Estimated by a model fitted to DFT

* alpha-Al2O3, 1NN complex of As on the O sublattice with Zr on the Al sublattice: ML-HSE06 binding energy of the -2 complex 0.45 eV
* silicon, Ga in place of one Si atom next to a N interstitial: surrogate HSE06 binding energy (positive if they attract) (Fermi level at the conduction band's bottom) 0 eV
* SiC, +1 state of Ni on interstitial sites, 3C: ML-estimated r2SCAN migration barrier 1.85 eV
* bixbyite In2O3, Ge on In's site next to Sr on In's site: estimated HSE06 Fermi-level-dependent binding energy at the host's own trapped hole's level 0.25 eV
* monoclinic HfO2, substitutional Re on the Hf sublattice next to a H_i interstitial: ML-HSE06 binding energy in the neutral charge state 1.87 eV
* α-quartz SiO2, substitutional P on the Si site immediately neighbouring interstitial Li: surrogate HSE06 association energy for P_Si(+1) + Li_i(+1) → P_Si–Li_i(+2) -1.33 eV
* diamond, substitutional Ga on the C site and Li occupying one C site on neighbouring sites: ML-HSE06 (remark: shallow levels aren't counted) location of ε(+2/+1) above the valence band edge 0.14 eV
* Hf0.5Zr0.5O2 in hafnia's polar orthorhombic form, with Hf and Zr in alternate (001) planes, 1NN complex of the Fe-on-Zr substitution with Ag on the Hf sublattice: ML-HSE06 fixed-charge binding energy (q = -2) 0.35 eV
* zinc-blende GaAs, P on As's site next to Si on Ga's site: ML-HSE06 binding energy (positive if they attract) (P_As(0) + Si_Ga(+1) → P_As–Si_Ga(+1)) -0.04 eV
* GaN (P63mc), mobile interstitial Co in the +3 charge state, wurtzite: ML-estimated r2SCAN migration barrier 1.98 eV
* tetragonal ZrO2, interstitial S atoms with charge 0: ML-predicted r2SCAN migration energy 0.94 eV